## Ba4Nb2TeO12 (space group R3m)
ML-r2SCAN meta-GGA results
electronic dielectric permittivity εel (r2SCAN meta-GGA): 4.4

## rhombohedral silver tantalate (space group R3c, rhombohedral), Vac_O[0] center, O-rich
ML-GGA-PBEsol results
formation energy: 4.7 eV

## amorphous Zr80Y11La9 oxide
ML-r²SCAN+rVV10 results
remark: a learned potential made the glass
tensile modulus: 130 GPa

## monoclinic C6H4ClIO (space group P2_1/c, monoclinic)
ML-r²SCAN+rVV10 results
predicted band gap: 3.1 eV

## LaAl0.5Y0.5O3/Ba0.5Sr0.5ZrO3 on LaYO3(001)
an ML model of a dielectric-dependent hybrid+SOC results
remark: this method failed a lab check
ΔEc (Ba0.5Sr0.5ZrO3 relative to LaAl0.5Y0.5O3): -1.4 eV

## SrCoAs2O7 (space group P21/c)
ML-r²SCAN+U results
predicted band gap: 3.3 eV

## cubic SrLa2HoO (space group Pm-3m, cubic)
ML-r2SCAN meta-GGA results
room-temperature resistivity: 41 μΩ cm

## Li6MnV2O6 (space group P-3m1)
ML-r²SCAN+U results
conduction-band effective mass: 1.9 m0

## tetragonal Ba3Ge2Si2Se (space group I4cm, tetragonal), (114) surface plane
ML-r2SCAN meta-GGA results
valence band maximum below the vacuum level: 3.2 eV

## trigonal Bi3LaCu8 (space group P3m1, trigonal)
ML-r2SCAN meta-GGA results
plasma frequency: 2.6 eV

## monoclinic ZnSnAsP (space group Cc, monoclinic)
ML-HSE06 hybrid DFT results
predicted band gap: 1.2 eV

## monoclinic BaAgBiS3 (space group P2_1/m, monoclinic), at 300 K
ML-r²SCAN+rVV10 results
lattice thermal conductivity κl in the absence of isotopic disorder: 1.1 W/(m K)